Estimated by a model fitted to DFT

monoclinic ZrO₂ (space group P2₁/c), Kᵢ–Coᵢ complex / ML-estimated DFT-HSE06 / binding energy ((Coᵢ–Kᵢ)••• formed from Coᵢ•• + Kᵢ•, energy released on pairing): -0.25 eV
β-Si₃N₄, Mnᵢ migration, q=+3 / ML-estimated DFT-HSE06 / migration barrier: 0.25 eV
alpha-Al2O3 (space group R-3c), Hf on Al's site next to Lu on Al's site / surrogate DFT-HSE06 / binding energy ((Hf_Al–Lu_Al)•• formed from Hf_Al• + Lu_Al•, energy released on pairing): -0.13 eV
sinoite (Si₂N₂O), Beᵢ–Fe_Si complex / ML-predicted DFT-HSE06 / binding energy (n-type limit, E_F = E_c, energy released on pairing): 0.68 eV
zincblende Si₀.₅Ge₀.₅, Sn_Si–B_Ge complex, modeled as an ordered alloy / surrogate DFT-HSE06 / binding energy (n-type limit, E_F = E_c, energy released on pairing): 0.2 eV
MgO, In_Mg–B_Mg complex / ML-DFT-HSE06 (remark: shallow levels aren't counted) / (0/2+) charge transition level above the VBM: 5.15 eV
c-BAs, Zr_B–Mg_B complex / surrogate DFT-HSE06 / binding energy (p-type limit, E_F = E_v, energy released on pairing): 0.4 eV
BN (space group F-43m), F on N's site next to F on N's site / surrogate DFT-HSE06 / binding energy ((F_N–F_N)•••• formed from F_N•• + F_N••, energy released on pairing): -2.46 eV
polar orthorhombic HfO₂, Sᵢ migration, q=0 / estimated DFT-HSE06 / migration barrier: 0.99 eV
CuAu-I ordered InGaAs2 (space group P-4m2), Ni on Ga's site next to Zn on In's site, an ordered alloy / ML-predicted DFT-HSE06 (remark: shallow levels aren't counted) / (2-/-) charge transition level above the VBM: 0.21 eV
2H-WS₂, Te_S–Ge_W complex / ML-DFT-HSE06 (remark: shallow levels aren't counted) / (2-/-) charge transition level above the VBM: 0.73 eV
cubic Sc₂O₃, Nb_Sc–Ge_Sc complex / estimated DFT-HSE06 / binding energy ((Ge_Sc–Nb_Sc)′ formed from Ge_Sc′ + Nb_Sc×, energy released on pairing): 0.34 eV
2H-MoS₂ (space group P6₃/mmc), Zn_Mo–Sc_Mo complex / estimated DFT-HSE06 / binding energy ((Sc_Mo–Zn_Mo)′ formed from Sc_Mo′ + Zn_Mo×, energy released on pairing): 0.6 eV
rhombohedral AlLaO₃ (space group R3̄c), Hᵢ–Mg_La complex / surrogate DFT-HSE06 (remark: shallow levels aren't counted) / (2-/0) charge transition level above the VBM: 4.64 eV
SiC (space group P63mc), In migration by the interstitial mechanism, 4H, charge +3 / estimated DFT-HSE06 / migration barrier: 2.27 eV
wurtzite BeO (space group P6₃mc), W_Be–B_Be complex / estimated DFT-HSE06 / binding energy (neutral defects, energy released on pairing): 1.93 eV
diamond cubic Si (space group Fd-3m), Au on Si's site next to interstitial Ni / ML-DFT-HSE06 / binding energy (neutral defects, energy released on pairing): 0.64 eV
bixbyite Y₂O₃, Bᵢ migration, q=+3 / surrogate DFT-r2SCAN / migration barrier: 2.02 eV
ZnSe, Clᵢ–Ca_Zn complex / surrogate DFT-HSE06 / binding energy (p-type limit, E_F = E_v, energy released on pairing): 0.35 eV
rhombohedral YOF, Cᵢ migration, q=+2 / surrogate DFT-r2SCAN / migration barrier: 1.24 eV
Ni, vacancy-mediated beryllium diffusion on the nickel sublattice / surrogate DFT-r2SCAN / migration barrier: 1.08 eV
β-Ga₂O₃ (space group C2/m), Se_O–P_O complex / ML-DFT-HSE06 / binding energy (neutral defects, energy released on pairing): 0.37 eV
hexagonal La₂O₃, vacancy-mediated arsenic diffusion on the lanthanum sublattice, q=-1 / ML-estimated DFT-r2SCAN / migration barrier: 2.2 eV
ZnTe, V_Te–Na_Zn complex / ML-estimated DFT-HSE06 (remark: shallow levels aren't counted) / (-/+) charge transition level above the VBM: 1.29 eV